Estimates from a network trained on simulations:

Cs2MnF5 [I4mm]; ML-r2SCAN+U+rVV10; estimated bandgap energy 2.30 eV
tetragonal UK4O5 [I4], (1 0 1) surface plane; ML-r2SCAN meta-GGA; surface energy per unit area 0.46 J/m2
tetragonal Fe4Co5V [P4/mmm]; ML-r2SCAN meta-GGA; B0 200 GPa
largely disordered MgRu gate electrode on amorphous ZrO2, with 7 O/nm² at the interface; ML-r2SCAN meta-GGA (remark: a learned potential made the glass); unrelaxed interfacial separation energy per unit area 4.25 J/m2
Ca2FeZnSn4 [Amm2]; ML-r2SCAN meta-GGA; shear modulus of elasticity 23.7 GPa
amorphous Si59Ta31Mg10 oxide; ML-r2SCAN meta-GGA (remark: a learned potential made the glass); estimated band gap including tail states 3.84 eV
Ag3Sn on CdS(0001); ML-r2SCAN with HSE06 band edges (remark: this method failed a lab check); electron barrier height 0.33 eV
orthorhombic FeTaYEuO7 [Cmcm]; ML-r2SCAN meta-GGA; B0 188 GPa
tetragonal SnMgBaGe2 [I-4m2]; ML-r2SCAN meta-GGA; shear modulus of elasticity 23.5 GPa
trigonal AlGaLi2Te4 [P3]; ML-r2SCAN meta-GGA; E_form -0.79 eV atom⁻¹
orthorhombic Pd2MoTe2 [Ibam]; ML-r2SCAN meta-GGA (remark: without LO-TO splitting); highest optical phonon frequency at Γ 248 cm⁻¹
cubic InNi4Zr [F-43m], Ni_In–In_Ni double antisite, charge: 0; ML-r2SCAN meta-GGA; antisite pair formation energy (nearby sites) 0.94 eV
rhombohedral Pb3Mo18CrSe24S2 [R-3]; ML-r2SCAN meta-GGA; plasma frequency ωp 0.84 eV
Pnma CaTiO3(010) on Pa-3 FeS2(100); ML-r2SCAN+rVV10 (remark: this method failed a lab check); work of separation per unit area 1.10 J/m2
In0.25Al0.75N/In0.375Ga0.625N on GaN(0001); ML-HSE06 with spin–orbit coupling (remark: this method failed a lab check); valence band offset (first layer relative to the second layer) -0.54 eV
Gd3ZnAlS7 [P3m1]; ML-GW (G0W0@r2SCAN); estimated bandgap energy 3.45 eV
monoclinic Pb3As2O8 [C2/c], (1 1 -1) surface plane; ML-r2SCAN meta-GGA; valence band maximum below the vacuum level 5.88 eV
Gd3Al5SbIr3O5 [P-4m2]; ML-GGA-PBEsol; estimated bandgap energy 0.00 eV
glassy Ga0.68Hf0.32O1.66; ML-r2SCAN+rVV10 (remark: a learned potential made the glass); per-atom formation energy -2.60 eV atom⁻¹
tetragonal Ca2Ge3 [P-4c2]; ML-r2SCANh; E_form -0.54 eV atom⁻¹
orthorhombic Pt3Se2 [Pnnm]; ML-r2SCAN+rVV10; B0 153 GPa
tetragonal Au2TiHfGe4 [P4mm]; ML-r2SCAN meta-GGA; plasma frequency ωp 4.31 eV
Mo5Si3(100) [I4/mcm] deposited on PrNbO4(110) [C2/c]; ML-r2SCAN+rVV10 with HSE06 band edges (remark: this method failed a lab check; 4f levels left out); electron barrier height 1.38 eV
tetragonal Ta2SrNa2O7 [I4/mmm]; ML-HSE06 hybrid DFT; estimated bandgap energy 3.64 eV